Estimates, from a fitted model

# ML-estimated volume per atom [Å³]; ML-estimated melting point [K]; ML-estimated formation enthalpy [eV/atom]
In3Sb2P5Se6O34 | 13.7, 1021, -1.68
NaYMo3O8 | 11.8, 1636, -2.46
EuPSi | 23, 1611, -0.96
AgPSe2 | 22, 775, -0.14
Pt5Pb3 | 19.1, 1260, -0.26
Li3Ca3GaP4 | 20, 1491, -1.04
Tb6PAl7Fe2Ge4 | 19.0, 1632, -0.76
Rb2P4Hg7I6 | 33, 676, -0.42
LiPb2Ni | 19.4, 851, -0.20
NaTaO2F | 12.3, 1564, -2.84
H16C5I16 | 24, 362, -0.11
Ce25Cu49P33 | 17.1, 1475, -0.87
RuSO4 | 11.9, 950, -1.25
AlK6Sb3 [P21/m] | 37, 991, -0.57
CrCdH5C2N3O5 | 10.7, 798, -0.93
NaCuS2 | 19.4, 790, -0.66
CaCu | 25, 847, -0.10
Ho0.4Er0.6 [P6_3/mmc] | 31, 1642, -0.09
GdBr3O9 | 15.2, 689, -0.69
Nb5Cu3.8Ir0.2Si4 | 14.5, 1914, -0.50
Cs4BaV2S8 | 32, 1196, -1.45
Fe2P4Ba3O16 | 13.8, 1422, -2.77
K2MgMn4O10 | 12.7, 1555, -2.12
NaH6S2C | 12.9, 415, -0.33
Ba0.5Ca0.5Ti0.5Zr0.5O3 [Pm-3m] | 13.0, 2259, -3.53
thulium tribromide (TmBr3) | 34, 1174, -2.16
europous sulfate (EuSO4) | 12.6, 1170, -2.55
NaS7As2Co [C2] | 22, 761, -0.39
Li3ErS3O12 | 12.2, 980, -2.22
Na3V2SbO8 [P21/c] | 12.5, 1277, -2.24
AgRbI2 | 39, 685, -1.01
C3Ca3O12Yb2 | 12.1, 1729, -2.87